Machine-learning estimates, not calculations

ML-estimated r2SCAN+rVV10 predicts that Fm-3m ThP(100) on P6_3/mmc ZrNi3(10-10) has an interfacial work of separation of 3.12 J/m².

ML-estimated r2SCAN+rVV10 predicts that Li(110) in contact with MgWO4(−111) (wolframite structure) (remark: this method failed a lab check: a work of adhesion's change between two substrates) has an interfacial work of separation of 1.68 J/m².

ML-estimated r2SCAN+rVV10 predicts that Mo(110) in contact with MgB2(10−11) (aluminium diboride structure) (remark: this method has passed no lab check, and failed one on pairs that react) has an interfacial work of separation of 4.01 J/m².

ML-estimated r2SCAN+rVV10 predicts that Pm-3m AuZn(110) on P4/nmm InBi(001) has an interfacial work of separation of 0.91 J/m².